None of the values below was calculated or measured; each is a machine-learned estimate of what the named method would yield. Some random noise has been added.

The estimated r2SCAN+rVV10 prediction for the relaxed interfacial work of separation of Pb(111) deposited over 0.85 ML of B on AlPO4(10-12) (berlinite structure) (remark: this method failed a lab check: a work of adhesion's change between two substrates) is 0.22 J/m2.
In the estimated HSE06 description of a vacancy with two N and one S on neighbouring lattice sites in silicon (remark: all defects neutral), the overall binding energy is 7.6 eV.
For a single Cr interstitial at the buried interface of TiSi2-covered Ge(110) (remark: an idealized interface), we find the estimated r2SCAN interfacial segregation energy to be -2.9 eV.
At the estimated HSE06 level, the pair binding strength (energy by which the neutral pair lies below its separate neutral constituents) for a complex of S on the Ge sublattice and Ni on a host lattice site at nearest-neighbour separation in Ge (Fd-3m) is 1.9 eV.
As for the P_Si substitutional defect and a single S interstitial on neighbouring sites in Si (Fd-3m), the binding energy (energy released when two neutral defects form a neutral pair) with estimated HSE06 comes out at about 0.4 eV.
Based on estimated r2SCAN, the bulk-to-interface segregation energy for an interstitial Fe atom at the interface of SiGe(001) with an overlayer of ErSi (CrB type) (remark: an idealized interface) is estimated at -2.6 eV.
The relaxed interfacial work of separation obtained with estimated r2SCAN for Co(0001) bonded to In2O3(01-12) (corundum structure) with Cl at a coverage of 1/3 ML in between (remark: not checked against measurements) is 0.27 J/m2.
[estimated HSE06] The binding energy (energy released when two neutral defects form a neutral pair) for GaAs (F-43m) containing a single C atom replacing As and the vanadium interstitial as nearest neighbours is about 1.67 eV.
Note that the estimated HSE06 neutral binding energy (referenced to the two isolated neutral defects, positive if pairing is favoured) for the As_Ca substitutional defect and one Pd atom in an interstitial position on neighbouring sites in CaF2 (Fm-3m) is about 1.9 eV.
Estimated r2SCAN interfacial work of separation for In(101) in contact with YF3(111) (β-YF3 structure) across an interface containing 11.8 atoms/nm² of H (remark: not checked against measurements): 0.02 J/m2.
Checked the estimated HSE06 defect-pair binding energy (all species neutral, positive for attraction) for the C_i defect with Cr at a site normally held by Si as its nearest neighbour in silicon and got about 2.6 eV.
